Machine-learning estimates for real and hypothetical materials.

Crystal	Space group	Theory	High-frequency relative permittivity
monoclinic IrO9P3	P2, monoclinic	ML-r2SCANh	2.77
monoclinic Cu2GeKSSe3	P21/c, monoclinic	ML-HSE06	6.40